Estimates for ideal, clean interfaces

Within estimated r2SCAN+rVV10, A15 Nb3Au(110) covered by tetragonal NbAs(001) is found to have an interfacial work of separation of 4.5 J/m^2.